About these data: all values are estimated by a machine-learned model of the named method and are neither calculated nor measured. Some random noise has been added.

In this work, the relaxed work of separation for a film of Au(111) on Ti-ended 211 MAX-type Ti2SC(0001) with 1/3 ML of Zr at the interface (remark: not checked against measurements) at the ML-predicted r2SCAN level is 3.5 J/m2.
Density functional theory with ML-predicted r2SCAN puts the work of separation (relaxed, with the impurity staying on whichever surface gives the lower energy) for the Sb(0001)/Si-ended CoSi(111) (FeSi structure) stack with C at a dose of 3.0e14 cm^-2 between the layers (remark: not checked against measurements) at 0.97 J/m2.
For the dopant segregation energy (positive if the dopant prefers the semiconductor interior to every interface site) for an interface between Pt2Ge and Si(111) containing one Al atom in place of a host Si atom (remark: an idealized interface), the ML-predicted r2SCAN value is about -1.54 eV.
For a system consisting of SiGe, ordered as zinc blende (the real alloy is random) containing the F_i defect and C occupying one Ge site as nearest neighbours (remark: all defects neutral), the ML-predicted HSE06 binding energy is about 0.84 eV.
Modelling Mg substituting for Si at the interface between Nb3Sn and Si(001) (remark: an idealized interface) with ML-predicted r2SCAN, one finds that the interface segregation energy is -2.5 eV.
Based on ML-predicted HSE06, the neutral binding energy (referenced to the two isolated neutral defects, positive if pairing is favoured) for the nearest-neighbour configuration of one Li atom in an interstitial position and Bi occupying one S site in ZnS is estimated at about 2.26 eV.
For the interstitial trapping energy of the vacancy-centred Al3V cluster in Si (Fd-3m) after capturing the Cl interstitial (remark: all defects neutral), ML-predicted HSE06 yields about 4.9 eV.
Here the interface segregation energy (referenced to the dopant inside the semiconductor, negative if the best interface site attracts it) for an interface between amorphous Hf0.5Zr0.5O1.45N0.36 and Si(001) containing a substitutional S atom (remark: an idealized interface; a learned potential made the glass) is given by ML-predicted r2SCAN as -1.88 eV.
Entry for an adsorbed Mn atom next to an added Ti atom on top of the layer in monolayer WS2: ML-predicted HSE06 pair dissociation energy (energy needed to split the neutral pair into isolated neutral defects) = 3.7 eV.
